| Formula | Symmetry | Theory | Result |
|---|---|---|---|
| Al32Cu15La16V | I-42m | ML-r2SCAN+rVV10 | G 51 GPa |
| (0001)-oriented NO2TaTi2 surface | P-6m2 | ML-r2SCAN | surface energy γ 1.74 J m-2 |